# Learned estimates of DFT results for real and hypothetical materials

When MnRa2As2 in Ibam is calculated with ML-r2SCAN+rVV10, the effective mass of electrons is 0.49 m_0.
When AlGaSb2(001) contacted by Ag3In is calculated with ML-r2SCAN meta-GGA, the interface energy is 0.54 J/m2.
We ran ML-r2SCAN meta-GGA on GaNbC in Cmcm and found that its Drude plasma energy ħΩ_p is 4.23 eV.
We ran ML-r2SCAN meta-GGA on Al with F in solid solution (750 K) and found that its Gibbs energy of GB segregation is -0.73 eV.
When monolayer BiOBr in contact with Ti3C2Cl2 is calculated with ML-r2SCAN+rVV10 with HSE06 band edges (remark: this method failed a lab check), the φBn is -0.15 eV.
We ran ML-r2SCAN meta-GGA on Sc3Ge2 in R-3 and found that its room-temperature resistivity is 118 μΩ-cm.
We ran ML-r2SCAN meta-GGA on GaN(000-1) contacted by LaB6 and found that its interface energy is 1.84 J/m2.
We ran ML-r2SCAN meta-GGA on Fr2ThIn2PbF12 in P21 and found that its estimated energy gap is 3.24 eV.